{"formula": "orthorhombic Sr3P4 (110)/zinc-blende aluminum antimonide (100) interface, lattice match 2", "xc": "ML-r²SCAN+rVV10", "remark": "this method failed a lab check", "interfacial work of separation [J/m²]": 1.05}
{"formula": "RuMg4H5", "sg": "I4/m", "case": "(112)-oriented surface", "xc": "ML-DFT-r2SCAN", "surface formation energy [J/m²]": 0.78}
{"formula": "a-Te-Ge-Ga (28 at.% Ge and 12 at.% Ga, balance Te)", "xc": "ML-r²SCAN+D3", "remark": "a learned potential made the glass", "energy of formation per atom [eV per atom]": -0.04}
{"formula": "Ho8Cr7O32S", "sg": "I222", "xc": "ML-r²SCAN+U", "compression modulus [GPa]": 135}
{"formula": "AgLaSiO4", "sg": "Pbcm", "xc": "ML-DFT-HSE06", "estimated energy band gap [eV]": 3.92}
{"formula": "Cd0.375Mg0.625S0.0625Te0.9375/Hg0.6875Cd0.3125Te on CdTe(001)", "xc": "ML-HSE06 with spin–orbit coupling", "remark": "this method failed a lab check", "CBO (Hg0.6875Cd0.3125Te relative to Cd0.375Mg0.625S0.0625Te0.9375) [eV]": -1.31}
{"formula": "Sn3SbAuO3", "sg": "I4/m", "xc": "ML-r²SCAN+rVV10", "estimated energy band gap [eV]": 0.00}
{"formula": "SnY2Se4", "sg": "Fd-3m", "case": "(110)-oriented surface", "xc": "ML-r²SCAN+rVV10", "IP [eV]": 4.86}